Properties predicted by machine learning (not first-principles results).

ML-r²SCAN+rVV10 with HSE06 band edges run on In4Se3(010) (Pnnm)/BeSe(110) (F-43m), coincidence cell 2 finished: valence-band offset (In4Se3 minus BeSe) = 1.41 eV
ML-DFT-r2SCAN run on PbVO4F [P21/c], at 300 K finished: lattice thermal conductivity without isotope scattering = 1.45 W/(m K)
ML-r²SCAN+rVV10 run on Y4AtI3O8 [Pnma] (remark: without LO-TO splitting) finished: highest phonon wavenumber at q = 0 (without LO–TO splitting) = 699 1/cm
ML-r²SCAN with HSE06 band edges run on Cu2MnHfS4 [Pmn21], V(Mn) center, Δμ at the growth limit of lowest defect ΔHf (remark: further charges may be stable) finished: formation energy (EF = Eg/2) = 0.38 eV
ML-r²SCAN with HSE06 band edges run on CaSiO3 [P-1], Ca(i) center (remark: further charges may be stable) finished: transition level ε(0/+1) measured from the VBM = 5.99 eV
ML-DFT-r2SCAN run on CaSc2In2 [P4/mbm] finished: G-modulus = 32.0 GPa
ML-DFT-r2SCAN run on Bi5SiSe4 [I4/m], neutral V(Se) center, Se-rich limit finished: defect formation energy = 1.12 eV
ML-DFT-r2SCAN run on Sr3Cd on amorphous ZrO2 (remark: a learned potential made the glass; this method failed a lab check) finished: effective work function of the metal on the dielectric = 3.53 eV
ML-r²SCAN+rVV10 run on CaCu3Se3 [Pm-3n] finished: bulk elastic modulus = 71 GPa
ML-DFT-HSE06 run on Tl3In(NO2)6 [Fm-3] finished: estimated band gap = 3.63 eV
ML-DFT-r2SCAN run on BaLa3Si12Pt6 [C2/m] finished: heat of formation = -0.87 eV atom⁻¹
ML-DFT-r2SCAN run on amorphous Si81La13Al6 oxynitride with 20% N (remark: a learned potential made the glass) finished: estimated E_gap (incl. tail states) = 3.54 eV